Surrogate-model predictions for possibly hypothetical materials.

With ML-r2SCAN+rVV10, we obtain for Cr1 Hg4 O8 Sn1 Zn1 in P4_2/mmc, No. 131 a predicted direct band gap of 0.80 eV.

With ML-HSE06 hybrid DFT, we obtain for Ag2 F6 In1 Os1 in R-3, No. 148 a predicted direct band gap of 1.96 eV.

With ML-r2SCAN meta-GGA, we obtain for NaGaGe2O6 pyroxene a predicted direct band gap of 3.70 eV.

Calculations on Cs2 F15 Mg3 Ni3 Rb1 in P1, No. 1 with ML-r2SCAN meta-GGA yield a predicted direct band gap of 3.94 eV.

Calculations on Al1 O6 P3 in P2_1/c, No. 14 with ML-HSE06 hybrid DFT yield a predicted direct band gap of 4.77 eV.

Calculations on Mn3PuO4 in P-1 with ML-r2SCAN+U yield a predicted direct band gap of 0.82 eV.

With ML-r2SCAN+rVV10, we obtain for Y4P2Se3 in C2/m a predicted direct band gap of 1.14 eV.

With ML-r2SCAN+U, we obtain for Zn2Ni(SH)6 in P21/c a predicted direct band gap of 2.13 eV.

Calculations on ordered Ba0.875Ca0.125O2 in P321, No. 150 with ML-r2SCAN meta-GGA yield a predicted direct band gap of 2.97 eV.

With ML-r2SCAN meta-GGA, we obtain for Ca30 Na2 O39 Zn8 in P4/mmm, No. 123 a predicted direct band gap of 2.77 eV.

With ML-r2SCAN+rVV10, we obtain for Rb4CsBr5 in I4/m a predicted direct band gap of 4.95 eV.

Calculations on F6 Fe1 Rb2 Tl1 in Fm-3m, No. 225 with ML-HSE06 hybrid DFT yield a predicted direct band gap of 4.06 eV.

With ML-GW (G0W0 from r2SCAN), we obtain for C23H32N4 in P1, No. 1 a predicted direct band gap of 4.81 eV.

With ML-HSE06 hybrid DFT, we obtain for Ba3 Bi1 Se5 in C2, No. 5 a predicted direct band gap of 1.24 eV.

Calculations on As1 Lu17 O28 in R3, No. 146 with ML-HSE06 hybrid DFT yield a predicted direct band gap of 4.55 eV.

With ML-HSE06 hybrid DFT, we obtain for As2 Cd1 Ce1 O8 in I-4m2, No. 119 a predicted direct band gap of 3.41 eV.